Approximate values from a learned model for materials that may not exist (not simulated directly)

According to ML-r²SCAN, an amorphous SiO$_2$/HfO$_2$ gate stack with 50% Al–50% Na oxide dipole layer (remark: a learned potential made the glass; this method failed a lab check; the HfO2 is largely crystalline) has a gate threshold voltage shift of -0.846 V. According to ML-r²SCAN, MgSnN$_2$ (magnesium tin nitride) [Fd-3m] has an electron effective mass of 0.228 m_e.